A fitted model's guesses for possibly hypothetical materials.

With ML-r²SCAN, we obtain for the K3AsTeS3(010) surface (space group Pnma) a surface energy of 0.20 J/m2.

Calculations on the (111) surface of Ba5Ti5O13 (space group F-43m) with ML-r²SCAN yield a surface energy of 0.88 J/m2.

With ML-r²SCAN, we obtain for the BaHfBr6(10-11) surface (space group R3) a surface energy of 0.12 J/m2.

With ML-r²SCAN, we obtain for the (0001) surface of RbCr3O8 (space group P-3) a surface energy of 0.22 J/m2.